Estimates for ideal, clean interfaces

{"formula": "Sb(0001) [R-3m] on LaCuO2(11-20) [R-3m]", "xc": "ML-predicted r2SCAN+rVV10", "remark": "this method failed a lab check: work of separation", "work of interfacial separation [J m⁻²]": 0.4}
{"formula": "Fe2B(101) [I4/mcm] on GeTe(11-20) [R3m]", "xc": "ML-predicted r2SCAN+rVV10", "remark": "this method failed a lab check: work of separation", "work of interfacial separation [J m⁻²]": 2}
{"formula": "HfTe3(001) [P21/m] on CoPt(101) [P4/mmm]", "xc": "ML-predicted r2SCAN+rVV10", "work of interfacial separation [J m⁻²]": 1.3}
{"formula": "CaZn2As2(10-11) [P-3m1] on PbI2(0001) [P63mc] [4H polytype]", "xc": "ML-predicted r2SCAN+rVV10", "work of interfacial separation [J m⁻²]": 0.2}
{"formula": "P21/m Ir4Si5(001) on P-3m1 PdTe2(0001)", "xc": "ML-predicted r2SCAN+rVV10", "work of interfacial separation [J m⁻²]": 1.4}
{"formula": "RuAl(110) [Pm-3m] on CuAl(001) [C2/m]", "xc": "ML-predicted r2SCAN+rVV10", "work of interfacial separation [J m⁻²]": 3.7}
{"formula": "Pt3Te4(0001) [R-3m] on VFeSb(110) [F-43m]", "xc": "ML-predicted r2SCAN+rVV10", "remark": "this method failed a lab check: work of separation", "work of interfacial separation [J m⁻²]": 1.3}
{"formula": "V3B4(112) [Immm] on Bi2Se3(0001) [R-3m]", "xc": "ML-predicted r2SCAN+rVV10", "remark": "this method failed a lab check: work of separation", "work of interfacial separation [J m⁻²]": 1.1}
{"formula": "TiTc(100) [Pm-3m] on TaMoN(001) [P4/nmm]", "xc": "ML-predicted r2SCAN+rVV10", "work of interfacial separation [J m⁻²]": 4.9}
{"formula": "Zr2Se(010) [Pnnm] on Nb3Pt(111) [Pm-3n]", "xc": "ML-predicted r2SCAN+rVV10", "work of interfacial separation [J m⁻²]": 3.7}
{"formula": "PtTe(0001) [R-3m] on LaRh(001) [Cmcm]", "xc": "ML-predicted r2SCAN+rVV10", "work of interfacial separation [J m⁻²]": 1.7}
{"formula": "Be(0001) bonded to Li2SiO3(100)", "xc": "ML-predicted r2SCAN+rVV10", "remark": "this method failed a lab check: a work of adhesion's change between two substrates", "work of separation (WoS) [J m⁻²]": 0.5}
{"formula": "VN(100) [Fm-3m] on SnSb2Te4(0001) [R-3m]", "xc": "ML-predicted r2SCAN+rVV10", "remark": "this method failed a lab check: work of separation", "work of interfacial separation [J m⁻²]": 0.6}
{"formula": "TiN(100) [Fm-3m] on CaPtO3(011) [Cmcm]", "xc": "ML-predicted r2SCAN+rVV10", "remark": "this method failed a lab check: work of separation", "work of interfacial separation [J m⁻²]": 2.9}
{"formula": "Bi3Se4(0001) [R-3m] on Ho2O2Se(01-11) [P-3m1]", "xc": "ML-predicted r2SCAN+rVV10", "remark": "this method failed a lab check: work of separation", "work of interfacial separation [J m⁻²]": 0.3}
{"formula": "Zr3Al3C5(0001) [P63/mmc] on Ag2GeS3(010) [Cmc21]", "xc": "ML-predicted r2SCAN+rVV10", "remark": "this method failed a lab check: work of separation", "work of interfacial separation [J m⁻²]": 2.1}